Output of a DFT surrogate for real and hypothetical materials.

We ran ML-r2SCAN meta-GGA on La3BiCO3 (P21/m) and found that its interband contribution to ε2 at 0.5 eV is 3.1.

When AuRhZn (P-3m1) is calculated with ML-r2SCAN meta-GGA, the interband contribution to ε2 at 0.5 eV is 50.